# Output of a DFT surrogate for materials that may not exist

ML-r2SCAN+rVV10 with HSE06 band edges run on Ni(111) on PbF2(111) (fluorite structure) finished: Schottky barrier to the conduction band = 2.38 eV
ML-GW (G₀W₀@r2SCAN) run on SnLa2Se4 in R-3m finished: estimated bandgap = 2.22 eV